Estimates for ideal, clean interfaces

ML-predicted r2SCAN+rVV10 run on Fd-3m C(111) on I4/mmm Ba3In2O6(001) finished: work of separation = 0.84 J/m²
ML-predicted r2SCAN+rVV10 run on FeNi3(111) deposited on CaCN2(11-20) (remark: this method failed a lab check: work of separation) finished: work of separation = 0.92 J/m²
ML-predicted r2SCAN+rVV10 run on Tm(10-11) deposited on MgAu(100) finished: work of separation = 3.09 J/m²
ML-predicted r2SCAN+rVV10 run on V3Sb(100) deposited on Zr(0001) finished: work of separation = 3.59 J/m²
ML-predicted r2SCAN+rVV10 run on P42/nmc HfO2(100) on Fm-3m SrF2(110) finished: work of separation = 1.17 J/m²
ML-predicted r2SCAN+rVV10 run on AlP(110) deposited on CuScO2(11-20) finished: work of separation = 1.31 J/m²
ML-predicted r2SCAN+rVV10 run on Pnma YAlO3(100) on F-43m BeSe(110) finished: work of separation = 1.89 J/m²
ML-predicted r2SCAN+rVV10 run on Ni3Se2(01-12) deposited on TiTc(100) finished: work of separation = 3.13 J/m²
ML-predicted r2SCAN+rVV10 run on Pt3Sn(111) on a LaScO3(001) (orthorhombic perovskite structure) substrate (remark: this method failed a lab check: a work of adhesion's change between two substrates) finished: work of separation = 1.26 J/m²
ML-predicted r2SCAN+rVV10 run on Sn(100) on a WSi2(110) (molybdenum disilicide structure) substrate (remark: this method has passed no lab check, and failed one on pairs that react) finished: work of separation = 1.76 J/m²
ML-predicted r2SCAN+rVV10 run on Cd(0001) on CaTiO3(100) (orthorhombic perovskite structure) (remark: this method failed a lab check: a work of adhesion's change between two substrates) finished: work of separation = 0.52 J/m²
ML-predicted r2SCAN+rVV10 run on I4/mcm Ir3Si(001) on P21 HfZrO4(001) [ferroelectric hafnia (100)] (remark: this method failed a lab check: work of separation) finished: work of separation = 1.9 J/m²
ML-predicted r2SCAN+rVV10 run on HoTl(100) deposited on Os(0001) finished: work of separation = 3.84 J/m²
ML-predicted r2SCAN+rVV10 run on Ga(010) on a SrO(001) (rock salt structure) substrate (remark: this method failed a lab check: a work of adhesion's change between two substrates) finished: work of separation = 0.81 J/m²
ML-predicted r2SCAN+rVV10 run on SrWO4(101) deposited on ZnO(10-10) finished: work of separation = 0.91 J/m²
ML-predicted r2SCAN+rVV10 run on R3c BiFeO3(11-20) on Cc Ga2Se3(010) finished: work of separation = 1.25 J/m²